| Compound | Space group | System | Functional | ΔE_CO* (RPBE) [eV] |
|---|---|---|---|---|
| CdHfAs2 | I-42d | (110) surface | ML-RPBE | -0.7 |